Surrogate-model predictions

Formula; System; Method; Remark; (0/1-) level relative to the valence band maximum [eV]
zircon-type HfSiO4; Ba atom occupying a Si lattice site complexed with an Y atom occupying a Si lattice site (BaSi–YSi); ML-estimated HSE06; shallow levels aren't counted; 1.32